# Learned estimates of DFT results for real and hypothetical materials (not first-principles results)

We ran ML-r2SCAN with HSE06 band edges on Pd substituting for Ta in CaAlTaO<sub>5</sub> (C2/c) (remark: further charges may be stable) and found that its charge-state transition level (-1/0) referenced to the VBM is 1.66 eV.
When a Sb-site vacancy in ZnGeSbP (P1) is calculated with ML-HSE06 (remark: further charges may be stable), the charge-state transition level (-1/0) referenced to the VBM is 0.25 eV.
We ran ML-r2SCAN with HSE06 band edges on P substituting for Si in La<sub>2</sub>Si<sub>2</sub>O<sub>7</sub> (C2/m) (remark: further charges may be stable) and found that its charge-state transition level (-1/0) referenced to the VBM is 5.24 eV.
We ran ML-r2SCAN+rVV10 with HSE06 band edges on an O-site vacancy in Mg<sub>3</sub>OSe<sub>2</sub> (Cc) (remark: further charges may be stable) and found that its charge-state transition level (-1/0) referenced to the VBM is 3.69 eV.
When Te substituting for Se in AgGa<sub>3</sub>As<sub>2</sub>Se<sub>2</sub> (Fmm2) is calculated with ML-r2SCAN+rVV10 with HSE06 band edges (remark: further charges may be stable), the charge-state transition level (-1/0) referenced to the VBM is 1.18 eV.
We ran ML-r2SCAN with HSE06 band edges on a vanadium-on-In antisite defect in Ba<sub>2</sub>InVO<sub>6</sub> (P-1) (remark: further charges may be stable) and found that its charge-state transition level (-1/0) referenced to the VBM is 3.15 eV.
We ran ML-r2SCAN+rVV10 with HSE06 band edges on N substituting for S in HfS<sub>2</sub> (P6<sub>3</sub>/mmc) (remark: further charges may be stable) and found that its charge-state transition level (-1/0) referenced to the VBM is 0.08 eV.
When an O-site vacancy in PtV<sub>2</sub>O<sub>6</sub> (Pmna) is calculated with ML-DD-RSH-CAM (remark: further charges may be stable), the charge-state transition level (-1/0) referenced to the VBM is 2.07 eV.